| crystal | symmetry | theory | plasma frequency [eV] |
|---|---|---|---|
| Y3BC3 | Cmcm | ML-r²SCAN | 1.5 |